## InAs/In₀.₁₂₅Al₀.₈₇₅P heterojunction, strained to In₀.₃₇₅Al₀.₆₂₅As (001)
ML-HSE06 + SOC results
remark: this method failed a lab check
VBM of InAs relative to In₀.₁₂₅Al₀.₈₇₅P: 0.83 eV

## amorphous Hf56Mg27Zn17 oxide
ML-r2SCAN results
remark: a learned potential made the glass
DC dielectric constant: 16.7

## YRh on CdSe(0001)
ML-r2SCAN results
γ_int: -0.84 J/m2

## C10H10I2Cl4CuN2 (C2/c)
ML-r2SCAN+rVV10 results
estimated band-gap energy: 1.20 eV

## Zr6Sn2Si (P-62m)
ML-r2SCAN results
formation energy per atom: -0.67 eV atom⁻¹

## Pt(111) on Ti-ended Ti2AlC(0001) (211 MAX structure)
ML-r2SCAN+rVV10 results
remark: this method failed a lab check
interface separation energy: 6.23 J/m2

## strontium zinc copper fluoride SrZn₂CuF₈ (P1̄), T = 300 K
ML-r2SCAN results
lattice contribution to thermal conductivity in the isotopically pure limit: 1.64 W m⁻¹ K⁻¹

## CdZnSi₂P₄ (I4̄)
ML-HSE06 results
estimated band-gap energy: 2.06 eV

## P4/nmm TmOI(001) on Fm-3m Cs2PtCl6(110)
ML-r2SCAN+rVV10 with HSE06 band edges results
remark: 4f levels left out
VBM of TmOI relative to Cs₂PtCl₆: 1.42 eV

## titanium antimonide Ti₃Sb₂ (Pnma), (001) surface plane
ML-r2SCAN results
workfunction: 4.06 eV

## Se₆MgAg₅ (P6̄m2)
ML-r2SCAN results
bulk modulus B_0: 59 GPa

## Mo6RuGa (Pm-3)
ML-r2SCAN results
shear modulus μ: 115 GPa